BeCo deposited on ZnO(0001) by ML-r²SCAN => interface energy -1.72 J/m²
magnesium zirconium nitride MgZrN₂ in R3m by ML-r2SCAN, averaged at 300 K, over all directions => mean hole mass 0.89 mₑ
ScRh deposited on BAs(001) by ML-r²SCAN => interface energy 0.59 J/m²
Al₈GeO₁₄ in Pmc2₁, (121)-oriented surface, from the bulk band edges by ML-HSE => ionization energy 8.66 eV
amorphous As80Sc20 oxide by ML-HSE (remark: a learned potential made the glass) => estimated gap with tail states 4.60 eV
amorphous Y78Ta22 oxynitride with 14% N by ML-r2SCAN+rVV10 (remark: a learned potential made the glass) => density 6.03 g/cm³
Nb6Ru5Pt in P2/m by ML-r²SCAN => plasma frequency 3.98 eV
HgMg2O3 in R-3m by ML-r²SCAN => static dielectric constant 8.7
intermetallic Nb₃CrFe₂ in P4/mmm by ML-r²SCAN => estimated band gap 0.00 eV
Sr₆SeTe₅ in C2/m, F dopant on a Te site (F_{Te}), at the defect's most favorable μ limit by ML-r2SCAN+rVV10 with HSE06 band edges (remark: further charges may be stable) => formation energy with Fermi level in mid gap 0.31 eV
Ag₂ZnSiSe₄ in Pc, (010)-oriented surface by an ML model of the study of adsorption in HSE06+D4 (starting from r2SCAN's structures) => adsorption energy of CO by HSE06+D4 -0.37 eV
K₂SiGe₂P₅ in C2/m by ML-r²SCAN => bulk modulus 27.4 GPa
TaV₁₅Ge₈O₅₆ in R3 by ML-r²SCAN => formation energy -2.30 eV per atom
Cs₂Tl₂Bi₁₄Te₁₃Se₁₂ in Pmmm by ML-r2SCAN+rVV10 (remark: without LO-TO splitting) => highest zone-center phonon 181 cm⁻¹
α2-Ti₃Al(101̄0) deposited on monoclinic AlNbO₄(001) by ML-r2SCAN+rVV10 with HSE06 band edges (remark: this method failed a lab check) => electron barrier 0.55 eV
SnHg₂Br₄F₄ in P312 by ML-r²SCAN => estimated band gap 2.21 eV